Calculated results with some random noise added

monoclinic HfO2, Y-on-Hf substitution directly beside the Si_Hf substitutional defect | approximate HSE06 (remark: some electrons of Si_Hf–Y_Hf(-2) may be the host's own) | binding energy (positive if they attract) (Si_Hf(-1) + Y_Hf(-1) → Si_Hf–Y_Hf(-2)): 0.04 eV